Approximate values from a learned model for known or invented materials (not calculations).

| crystal | space group | case | method | remark | result |
|---|---|---|---|---|---|
| Ni(111) on TaB(111) (CrB structure) | - | - | ML-r²SCAN+rVV10 | this method failed a lab check | ideal work of separation 4.8 J m-2 |
| Zn₂ScAlS₅ | P2₁ | - | ML-DFT-r2SCAN | - | effective mass of holes 1.1 m_0 |
| Fd-3m Mg2GeO4(111) on R-3c Al2O3(01-12) | - | - | ML-r²SCAN+rVV10 with HSE06 band edges | - | valence-band offset (Mg$_2$GeO$_4$ minus Al$_2$O$_3$) -0.2 eV |
| crystalline Be3Pd on amorphous ZrO2 | - | - | ML-DFT-r2SCAN | a learned potential made the glass; this method failed a lab check | eWF 3.8 eV |
| BaIn2O4 | P21/c | Mg on In's site | ML-r²SCAN with HSE06 band edges | further charges may be stable | acceptor ionization energy (0/-) 0.8 eV |
| tetragonal Sr$_2$TiO$_4$(001)/β-Ba$_2$TiO$_4$(001) interface | - | - | ML-r²SCAN+rVV10 with HSE06 band edges | - | valence-band offset (Sr$_2$TiO$_4$ minus Ba$_2$TiO$_4$) 0.7 eV |
| crystalline PtNb/a-Al$_2$O$_3$ interface | - | - | ML-DFT-r2SCAN | a learned potential made the glass; this method failed a lab check | eWF 4.5 eV |
| La$_9$Ni$_6$Ge$_2$I$_3$O$_{28}$ | #63 | - | ML-r²SCAN+U | without LO-TO splitting | highest phonon wavenumber at q = 0 (without LO–TO splitting) 764 cm-1 |
| Cd$_{0.875}$Mg$_{0.125}$S$_{0.8125}$Se$_{0.1875}$/Hg$_{0.5625}$Zn$_{0.4375}$Te, pseudomorphic on ZnTe(001) | - | - | ML-HSE06 + SOC | this method failed a lab check | valence-band offset (Cd$_{0.875}$Mg$_{0.125}$S$_{0.8125}$Se$_{0.1875}$ minus Hg$_{0.5625}$Zn$_{0.4375}$Te) -1.5 eV |
| Rh$_2$Se$_3$ | #163 | - | ML-DFT-PBEsol | - | K$_0$ 118 GPa |
| CsK2NdNb2O8 | P-3 | - | ML-G0W0 with spin-orbit coupling | 4f levels left out | estimated band gap 7.0 eV |
| P42/nmc ZrO2(001) on F-43m BP(110) | - | - | ML-r²SCAN+rVV10 with HSE06 band edges | - | valence-band offset (ZrO$_2$ minus BP) -3.8 eV |